Machine-learning estimates, not calculations

Calculations on substitutional Li on the Zr site with an interstitial Zr atom as its nearest neighbour in monoclinic ZrO2 (P21/c) with ML-estimated HSE06 yield a binding energy with the Fermi level at the conduction band's bottom of 0.78 eV.
Calculations on the Ta_Sn-Te_O pair in cassiterite (SnO2) with ML-predicted HSE06 yield a binding energy for E_F pinned at the conduction band's bottom of 0.16 eV.
With ML-predicted HSE06, we obtain for As on the Ga sublattice with the Nb_Ga substitutional defect as its nearest neighbour in zinc-blende GaAs (remark: shallow levels aren't counted) a distance of the +1/0 level below the conduction band of 0.56 eV.
Calculations on the nearest-neighbour configuration of the N_i defect and Be on the Al sublattice in alpha-Al2O3 (R-3c) with ML-HSE06 yield a binding energy for Be_Al(-1) + N_i(-1) → Be_Al–N_i(-2) of -0.2 eV.
Calculations on interstitial K next to interstitial K in α-quartz SiO2 with ML-predicted HSE06 yield a binding energy (positive if they attract) (Fermi level at mid-gap) of -0.95 eV.
With ML-estimated HSE06, we obtain for the W_Hf-Cu_i pair in monoclinic HfO2 (remark: shallow levels aren't counted) a transition level above valence band (-2/-3) of 5.36 eV.
With estimated HSE06, we obtain for the Li_i-O_i pair in litharge-type SnO a binding energy (attraction positive) for Li_i(+1) + O_i(0) → Li_i–O_i(+1) of 0.31 eV.
Calculations on aluminum on the gallium site paired with potassium replacing a gallium atom in β-Ga2O3 with estimated HSE06 yield a binding energy of the pair in charge state -2 of 0.11 eV.